Surrogate-model predictions

compound	space group	case	functional	result
m-O2Zr	-	defect pair of a Ca substitutional on Zr and a Hf substitutional on Zr	ML-estimated HSE06	association energy (Ca_Zr′′ + Hf_Zr^× ⇌ (Ca_Zr–Hf_Zr)′′, energy cost of separating the pair) 0.02 eV
diamond cubic Si	Fd-3m	interstitial H next to interstitial Si	estimated HSE06	association energy (H_i^• + Si_i^× ⇌ (H_i–Si_i)^•, energy cost of separating the pair) 2.53 eV
zinc-blende InP	F-43m, No. 216	defect pair of a S substitutional on P and an interstitial O atom	estimated HSE06	association energy (S_P^• + O_i^× ⇌ (S_P–O_i)^•, energy cost of separating the pair) 0.14 eV
bixbyite In2O3	-	defect pair of a Hf substitutional on In and a Sn substitutional on In	ML-estimated HSE06	association energy (Hf_In^• + Sn_In^• ⇌ (Hf_In–Sn_In)^••, energy cost of separating the pair) -0.34 eV